At the ML-r2SCAN meta-GGA level, Ba<sub>2</sub>NiAlN<sub>3</sub> in No. 14 (at a temperature of 300 K) shows an isotopically pure lattice thermal conductivity of 2.86 W/mK.
At the ML-r2SCAN+rVV10 with HSE06 band edges level, PdS<sub>2</sub> monolayer on a Rh (100) electrode (remark: this method failed a lab check) shows an electron injection barrier of 0.78 eV.
At the ML model of a dielectric-dependent hybrid+SOC level, Na0.5Ag0.5TaO3/NaTaO3 on BaHf0.75Ge0.25O3(001) (remark: this method failed a lab check) shows a CBO (NaTaO<sub>3</sub> − Na<sub>0.5</sub>Ag<sub>0.5</sub>TaO<sub>3</sub>) of 0.04 eV.
At the ML-r2SCAN meta-GGA level, Sr<sub>4</sub>GeBi in No. 166 shows a B<sub>0</sub> of 25.6 GPa.